Machine-learning estimates, not calculations

We ran estimated r²SCAN+rVV10 on Bi(0001) on SrO-ended SrTiO3(001) (cubic perovskite structure) (remark: this method failed a lab check: a work of adhesion's change between two substrates) and found that its work of separation is 0.37 J/m². When NbB2(0001) [P6/mmm] with a PrPt2(110) [Fd-3m] overlayer is calculated with estimated r²SCAN+rVV10, the work of separation is 4.26 J/m². When FeSi2(201) [Cmce] with a PtCoO2(0001) [R-3m] overlayer is calculated with estimated r²SCAN+rVV10 (remark: this method failed a lab check: work of separation), the work of separation is 5.49 J/m². We ran estimated r²SCAN+rVV10 on Co(100) [Fm-3m] with a Ti2O3(01-12) [R-3c] overlayer and found that its work of separation is 2.58 J/m². When VN(100) [Fm-3m] with a LaH2(110) [Fm-3m] overlayer is calculated with estimated r²SCAN+rVV10, the work of separation is 1.61 J/m². When Cu3Au(111) on TaB(101) (CrB structure) is calculated with estimated r²SCAN+rVV10 (remark: this method has passed no lab check, and failed one on pairs that react), the work of separation is 3.47 J/m². We ran estimated r²SCAN+rVV10 on Ru5Si3(010) [Pbam] with a Pt2Si3(0001) [P63/mmc] overlayer and found that its work of separation is 3.49 J/m². We ran estimated r²SCAN+rVV10 on AlNbO4(110) [C2/m] with a Mg(10-11) [P63/mmc] overlayer (remark: this method failed a lab check: work of separation) and found that its work of separation is 1.38 J/m². When Zr(0001) in contact with MgWO4(−111) (wolframite structure) is calculated with estimated r²SCAN+rVV10 (remark: this method failed a lab check: a work of adhesion's change between two substrates), the work of separation is 2.86 J/m². We ran estimated r²SCAN+rVV10 on La(111) on TiSi2(001) (C54 structure) (remark: this method has passed no lab check, and failed one on pairs that react) and found that its work of separation is 2.55 J/m². We ran estimated r²SCAN+rVV10 on Ti2AlN(0001) [P63/mmc] with a Hf5Ge3(10-10) [P63/mcm] overlayer and found that its work of separation is 4.37 J/m². We ran estimated r²SCAN+rVV10 on Zr3Al3C5(0001) [P63/mmc] with an Au(111) [Fm-3m] overlayer and found that its work of separation is 2.95 J/m². When BaMoO4(001) [I41/a] with a BaMoO3(100) [Pm-3m] overlayer is calculated with estimated r²SCAN+rVV10 (remark: this method failed a lab check: work of separation), the work of separation is 1.51 J/m². We ran estimated r²SCAN+rVV10 on MoSe2(0001) [P63/mmc] with a CuAlO2(11-20) [R-3m] overlayer and found that its work of separation is 0.5 J/m². When Zr5Al3C(10-10) [P63/mcm] with a Hf(10-11) [P63/mmc] overlayer is calculated with estimated r²SCAN+rVV10, the work of separation is 3.28 J/m². We ran estimated r²SCAN+rVV10 on R-3m LiPb(11-20) on P63/mmc Os(10-10) and found that its work of separation is 2.56 J/m².